Ba10Co2Rh3 (#15), (31-1) surface; ML-DFT (r2SCAN); WF 2.23 eV